Estimates for ideal, clean interfaces

compound; theory; remark; W_sep [J/m2]
FeAl3Si2 (100) [Pbcn] on ThGe (100) [Fm-3m]; estimated r2SCAN+rVV10; -; 1.8
TmAu (100) [Pm-3m] on KO (110) [Cmce]; estimated r2SCAN+rVV10; this method failed a lab check: work of separation; 2.1
P63/mmc Be(0001) on Pm-3m ScAl3(111); estimated r2SCAN+rVV10; -; 2.7
TiSb2 (110) [I4/mcm] on TaAs2 (20-1) [C2/m]; estimated r2SCAN+rVV10; -; 1.8
W (111) [Im-3m] on Al (111) [Fm-3m]; estimated r2SCAN+rVV10; -; 4.3
PdCoO2 (0001) [R-3m] on SrH2 (100) [Pnma]; estimated r2SCAN+rVV10; this method failed a lab check: work of separation; 2.8
LaRh2 (100) [Fd-3m] on VNi3 (001) [I4/mmm]; estimated r2SCAN+rVV10; -; 4
F-43m GaSb(110) on C2/m MnPS3(001); estimated r2SCAN+rVV10; -; 0.2
SrMg (100) [Pm-3m] on Ba2PCl (10-14) [R-3m]; estimated r2SCAN+rVV10; this method failed a lab check: work of separation; 0.7
BN (0001) [P63/mmc] on K2PdCl6 (111) [Fm-3m]; estimated r2SCAN+rVV10; -; 0.3
Pbcn FeAl3Si2(100) on I4/mmm Pa(101); estimated r2SCAN+rVV10; -; 3.3
MnIr (112) [P4/mmm] on Al (100) [Fm-3m]; estimated r2SCAN+rVV10; -; 4
Ni (111) [Fm-3m] on NbIr3 (110) [Pm-3m]; estimated r2SCAN+rVV10; -; 4.5
BaPd (111) [Cmcm] on NbIr3 (100) [Pm-3m]; estimated r2SCAN+rVV10; -; 2.7
Ag2F (01-11) [P-3m1] on TaRuSb (110) [F-43m]; estimated r2SCAN+rVV10; this method failed a lab check: work of separation; 2.2
Fm-3m Pt(111) on Immm CsS(010); estimated r2SCAN+rVV10; this method failed a lab check: work of separation; 1.4
Zn2SnO4 (010) [Imma] [spinel (110)] on LaYO3 (100) [Pnma]; estimated r2SCAN+rVV10; -; 2.2
F-43m AlAs(110) on Fdd2 Au2O3(110); estimated r2SCAN+rVV10; -; 3.8
TaNi3 (010) [Pmmn] on YPt2 (111) [Fd-3m]; estimated r2SCAN+rVV10; -; 4.2
Rh (110) [Fm-3m] on CaMoO4 (101) [I41/a]; estimated r2SCAN+rVV10; this method failed a lab check: work of separation; 1.1
CoGe (100) [C2/m] on TbN (100) [Fm-3m]; estimated r2SCAN+rVV10; this method failed a lab check: work of separation; 1.9
PbSe (111) [Fm-3m] on Y3TaO7 (110) [C2221]; estimated r2SCAN+rVV10; -; 0.5
TiAl3 (001) [I4/mmm] on K2Se3 (010) [Cmc21]; estimated r2SCAN+rVV10; this method failed a lab check: work of separation; 2.3
Pm-3m BaMoO3(110) on P-4m2 InGaAs2(001) [zincblende (100)]; estimated r2SCAN+rVV10; this method failed a lab check: work of separation; 0.8